Hf3Nb6Fe10Ni4Pd2 (Pmma) by ML-r2SCAN → resistivity times mean free path along worst axis 43.0 ×10⁻¹⁶ Ω m²